Output of a DFT surrogate for known or invented materials

According to ML-r2SCAN+rVV10, PbBi<sub>6</sub>S<sub>10</sub> (R-3m) has a formation energy of -0.46 eV/atom. According to ML-r²SCAN, Ac<sub>6</sub>(B<sub>3</sub>O<sub>9</sub>)(BO<sub>3</sub>)<sub>3</sub> (Pm) has a formation energy of -3.32 eV/atom. At the ML-r²SCAN level, La4Co3O9 (Pnma) shows a formation energy of -2.74 eV/atom. At the ML-PBEsol level, Y<sub>6</sub>HfN<sub>4</sub> (I4/mmm) shows a formation energy of -1.34 eV/atom. At the ML-HSE06 level, NaBa<sub>2</sub>InTe<sub>3</sub> (R3m) shows a formation energy of -1.38 eV/atom. According to ML-r2SCAN+rVV10, C<sub>12</sub>H<sub>22</sub>N<sub>2</sub>O<sub>3</sub>W (Pc) has a formation energy of -0.27 eV/atom. At the ML-r2SCAN+U level, FeIr<sub>2</sub>O<sub>4</sub> (Pnma) shows a formation energy of -0.92 eV/atom. At the ML-r²SCAN level, V<sub>2</sub>Al<sub>7</sub> (P2<sub>1</sub>/m) shows a formation energy of -0.21 eV/atom. At the ML-r2SCAN+rVV10 level, GaSiPbAuSe4 (P3m1) shows a formation energy of -0.41 eV/atom. At the ML-r²SCAN level, La5Ir6Ga11 (Cmmm) shows a formation energy of -0.78 eV/atom. At the ML-r²SCAN level, GdSb2O4Cl (P4/mmm) shows a formation energy of -2.17 eV/atom. According to ML-r²SCAN, FeAlGe<sub>2</sub> (P4<sub>2</sub>/mnm) has a formation energy of 0.06 eV/atom. At the ML-r²SCAN level, Nb<sub>3</sub>TaN (Cmcm) shows a formation energy of -0.62 eV/atom. At the ML-r²SCAN level, BaIrAl (Pnma) shows a formation energy of -0.49 eV/atom. According to ML-r²SCAN, Zr<sub>7</sub>Al<sub>4</sub>Si<sub>4</sub>Ni<sub>8</sub>Rh (Pmc2<sub>1</sub>) has a formation energy of -0.81 eV/atom. At the ML-r²SCAN level, lanthanum oxysulphate (C2/c) shows a formation energy of -2.99 eV/atom. According to ML-r²SCAN, Mn12LiC8 (R-3m) has a formation energy of 0.02 eV/atom. At the ML-r²SCAN level, Ti<sub>6</sub>PdAs<sub>2</sub> (P-62m) shows a formation energy of -0.73 eV/atom. According to ML-r²SCAN, As<sub>3</sub>VSi<sub>4</sub> (Amm2) has a formation energy of -0.12 eV/atom. At the ML-r²SCAN level, AlSb<sub>2</sub>O<sub>6</sub> (P4<sub>2</sub>/mnm) shows a formation energy of -1.91 eV/atom. According to ML-r2SCAN+rVV10, Sn<sub>2</sub>O (P4<sub>2</sub>/mcm) has a formation energy of -0.77 eV/atom. At the ML-r²SCAN level, Ag<sub>7</sub>Se<sub>3</sub>S (Cm) shows a formation energy of -0.07 eV/atom. According to ML-r²SCAN, Hf<sub>10</sub>Sc<sub>5</sub>Ni (P4/mmm) has a formation energy of 0.01 eV/atom. According to ML-r²SCAN, Th<sub>2</sub>Ta<sub>5</sub>Tc<sub>2</sub>Ge (P-31m) has a formation energy of -0.19 eV/atom. At the ML-r2SCAN+rVV10 level, Cd(O<sub>2</sub>)<sub>2</sub> (I4<sub>1</sub>/amd) shows a formation energy of -0.30 eV/atom. According to ML-r²SCAN, ScHfPt<sub>2</sub> (Cmcm) has a formation energy of -1.25 eV/atom. According to ML-r²SCAN, La2ZnMg3 (Pmm2) has a formation energy of -0.15 eV/atom. At the ML-r²SCAN level, Ag<sub>4</sub>Mg<sub>5</sub>Zn<sub>16</sub>Se<sub>21</sub>Cl<sub>4</sub> (I-4m2) shows a formation energy of -0.95 eV/atom. At the ML-r2SCAN+rVV10 level, CsAlS<sub>2</sub> (C2/c) shows a formation energy of -1.58 eV/atom. According to ML-r²SCAN, Cu<sub>5</sub>Hg<sub>2</sub>Bi (Immm) has a formation energy of 0.15 eV/atom. At the ML-r²SCAN level, Sr<sub>3</sub>TiO<sub>5</sub> (P4/mmm) shows a formation energy of -3.23 eV/atom. At the ML-r²SCAN level, Mg3ZnGa8O16 (P-4m2) shows a formation energy of -2.31 eV/atom.